monoclinic Ca2Cu2HfS5 [C2/m, #12] / ML-r²SCAN shifted to the HSE06 gap / static refractive index n(0): 2.67
Rb6Ge2O7 [R3] / ML-r²SCAN shifted to the HSE06 gap / static refractive index n(0): 1.63
triclinic Ag(AsF6)2 [P-1, #2] / ML-r²SCAN+rVV10 shifted to the HSE06 gap / static refractive index n(0): 1.548
monoclinic CaSiAs3P6 [Cm, #8] / ML-r²SCAN+rVV10 shifted to the HSE06 gap / static refractive index n(0): 3.23
cubic CaIrF6 [Fm-3m, #225] / ML-r²SCAN shifted to the HSE06 gap / static refractive index n(0): 1.478
C9H15N5S3 [P-1] / ML-r²SCAN+rVV10 shifted to the HSE06 gap / static refractive index n(0): 1.85
triclinic CaNiRhO6 [P1, #1] / ML-r²SCAN+U shifted to the HSE06 gap / static refractive index n(0): 2.98
triclinic Ba2PdHfO6 [P-1, #2] / ML-r²SCAN+rVV10 shifted to the HSE06 gap / static refractive index n(0): 2.33
orthorhombic Pb4As2O7 [Pnma, #62] / ML-r²SCAN shifted to the HSE06 gap / static refractive index n(0): 2.15
Th2Zr3H5Se5Br3F2 [C2/c] / ML-r²SCAN+rVV10 shifted to the HSE06 gap / static refractive index n(0): 2.58
triclinic ZnGa2SeS3 [P1, #1] / ML-r²SCAN shifted to the HSE06 gap / static refractive index n(0): 2.38
hexagonal Y3BeCrS7 [P63, #173] / ML-r²SCAN shifted to the HSE06 gap / static refractive index n(0): 2.62
monoclinic Sc2OF3 [C2/m, #12] / ML-r²SCAN+rVV10 shifted to the HSE06 gap / static refractive index n(0): 2.24
trigonal AsAgS3 [P31c, #159] / ML-r²SCAN+rVV10 shifted to the HSE06 gap / static refractive index n(0): 2.64
triclinic Cs2Ag2SnSe4 [P-1, #2] / ML-r²SCAN+rVV10 shifted to the HSE06 gap / static refractive index n(0): 2.36
Ba2ThSe4 [P21/m] / ML-r²SCAN+rVV10 shifted to the HSE06 gap / static refractive index n(0): 2.37
Ba3SrO4 [C2/m] / ML-r²SCAN shifted to the HSE06 gap with spin–orbit coupling / static refractive index n(0): 1.92
triclinic Fr2BiWO4(PO4) [P-1, #2] / ML-r²SCAN shifted to the HSE06 gap with spin–orbit coupling / static refractive index n(0): 1.82
orthorhombic Ba2Fe2O5 [Pbam, #55] / ML-r²SCAN+U shifted to the HSE06 gap / static refractive index n(0): 2.14
rhombohedral Y2SrGeO6 [R-3, #148] / ML-r²SCAN shifted to the HSE06 gap / static refractive index n(0): 1.87
tetragonal Rb5AgO2Te [P4/mmm, #123] / ML-r²SCAN+rVV10 shifted to the HSE06 gap / static refractive index n(0): 1.81
tetragonal La2Fe2O3S2 [I4/mmm, #139] / ML-r²SCAN shifted to the HSE06 gap / static refractive index n(0): 2.28
monoclinic Cs2UO2Te2 [C2/m, #12] / ML-r²SCAN+rVV10 shifted to the HSE06 gap / static refractive index n(0): 2.35
MnIn2Br2Cl6 [C2/m] / ML-r²SCAN+U+rVV10 shifted to the HSE06 gap / static refractive index n(0): 1.85